InSSe in P2$_{1}$3
functional: ML-PBEsol+SOC
ρ(300 K): 91 micro-ohm cm

BeTe in F$\bar{4}$3m, Be diffusing interstitially, ion charge: 2, path: the easiest
functional: ML-r2SCAN on a learned potential's paths
migration energy barrier: 0.30 eV

AlB$_{10}$La$_{2}$ in I$\bar{4}$m2
functional: ML-r²SCAN
ħω_p: 3.96 eV

amorphous 42.1Li$_{2}$O-23.1Ga$_{2}$O$_{3}$-34.7MgO (mol%)
functional: ML-r2SCAN+rVV10
remark: a learned potential made the glass
formation energy E$_{f}$: -2.28 eV atom⁻¹